At the ML-r²SCAN+rVV10 level, 2L-MnBr2 (remark: this method failed a lab check) shows a work of separation of 0.20 J/m^2.

At the ML-r²SCAN+rVV10 level, 2L-CoI2 (remark: this method failed a lab check) shows a work of separation of 0.22 J/m^2.

At the ML-r²SCAN+rVV10 level, 2L-Lu2CCl2 (remark: this method failed a lab check) shows a work of separation of 0.24 J/m^2.

According to ML-r²SCAN+rVV10, bilayer TaPd2Se2 (remark: this method failed a lab check) has a work of separation of 0.38 J/m^2.

According to ML-r²SCAN+rVV10, 2L-HfI2 (remark: this method failed a lab check) has a work of separation of 0.26 J/m^2.

At the ML-r²SCAN+rVV10 level, 2L-LaTaTe4 (remark: this method failed a lab check) shows a work of separation of 0.30 J/m^2.

At the ML-r²SCAN+rVV10 level, bilayer Cr2CI2 (remark: this method failed a lab check) shows a work of separation of 0.28 J/m^2.

At the ML-r²SCAN+rVV10 level, 2L-ZnTeO3(H2O) (remark: this method failed a lab check) shows a work of separation of 0.38 J/m^2.

According to ML-r²SCAN+rVV10, 2L-YGaCl (remark: this method failed a lab check) has a work of separation of 0.26 J/m^2.

At the ML-r²SCAN+rVV10 level, 2L-NbSeS (remark: this method failed a lab check) shows a work of separation of 0.37 J/m^2.

According to ML-r²SCAN+rVV10, bilayer VGeTe3 (remark: this method failed a lab check) has a work of separation of 0.30 J/m^2.

At the ML-r²SCAN+rVV10 level, 2L-NiCl2O8 (remark: this method failed a lab check) shows a work of separation of 0.19 J/m^2.

At the ML-r²SCAN+rVV10 level, bilayer FeCoTe4 (remark: this method failed a lab check) shows a work of separation of 0.57 J/m^2.

According to ML-r²SCAN+rVV10, 2L-VPS4 (remark: this method failed a lab check) has a work of separation of 0.25 J/m^2.

At the ML-r²SCAN+rVV10 level, 2L-TiPdSe4 (remark: this method failed a lab check) shows a work of separation of 0.36 J/m^2.

According to ML-r²SCAN+rVV10, 2L-HfTiS4 (remark: this method failed a lab check) has a work of separation of 0.29 J/m^2.